ordered Mg0.75Cd0.25Te in P-4m2, nickel dopant on a magnesium site / ML-r2SCAN+rVV10 with HSE06 band edges (remark: further charges may be stable) / (+1/0) defect level above the top of the valence band: 0.3 eV
HLiO3PTl in C2, neutral phosphorus monovacancy, P-rich / ML-r2SCAN+rVV10 / formation enthalpy: 7.8 eV
ordered Na0.8Li0.2Br in R-3m, (10-14) surface, from the bulk band edges / ML-r2SCAN+rVV10 / IP: 6.6 eV
Ba4Cu3O6(O2) in Pna21 / ML-r2SCAN+U / formation energy per atom: -2.0 eV atom⁻¹
CrGaMn2S4 in P21/m, manganese monovacancy, in the growth that favours it most / ML-r2SCAN+rVV10 with HSE06 band edges (remark: further charges may be stable) / defect formation energy E^f for a mid-gap Fermi level: 0.4 eV
BrFeNiO13P5 in Pmc21 / ML-r2SCAN+U / hole eff. mass: 33 m₀
KNbO3/KxNa1−xSbO3 (x = 0.5) heterojunction, coherently strained to (001)-oriented NaNbO3 / an ML model of a dielectric-dependent hybrid + SOC (remark: this method failed a lab check) / conduction band discontinuity ΔEc (positive if higher in the second layer): -1.0 eV
AsPSi7Zn in R3m / ML-r2SCAN+rVV10 / estimated electronic band gap: 0.2 eV